| formula | symmetry | functional | remark | highest Γ-point phonon frequency [cm^-1] |
|---|---|---|---|---|
| Zr5CuIn3 | P63/mcm | ML-r²SCAN | without LO-TO splitting | 231 |
| Nb2Mo4O17 | P-1 | ML-r²SCAN | without LO-TO splitting | 1040 |
| ferrous iodide | P-6m2 | ML-r2SCAN+U+rVV10 | without LO-TO splitting | 189 |
| Tm4HfO8 | Cmc21 | ML-PBE0 | without LO-TO splitting | 727 |
| BaAgAuSnTe4 | C2 | ML-r2SCAN+rVV10 | without LO-TO splitting | 190 |
| Ra3W2O9 | C2/c | ML-HSE | without LO-TO splitting | 890 |
| K4U3MoO12 | I4/mmm | ML-r2SCAN+U | without LO-TO splitting | 772 |
| Nb3Mn3Si | Fd-3m | ML-r²SCAN | without LO-TO splitting | 405 |